Estimates for ideal, clean interfaces

With surrogate r2SCAN+rVV10, we obtain for NiAs(10-10) on rhombohedral Al2O3(01-12) (remark: this method failed a lab check: work of separation) an interfacial work of separation of 0.44 J m-2. With surrogate r2SCAN+rVV10, we obtain for P-3m1 ZrTe2(0001) on Fm-3m PtIn2(111) an interfacial work of separation of 0.61 J m-2.